Learned estimates of DFT results for real and hypothetical materials

With ML-r2SCAN, we obtain for Cl1 N3 Sr1 (P21/m, monoclinic) a single-crystal elastic constant C66 of 27 GPa. Calculations on P4 Sr1 Zr4 (C2/m, monoclinic) with ML-r2SCAN yield a single-crystal elastic constant C66 of 68 GPa.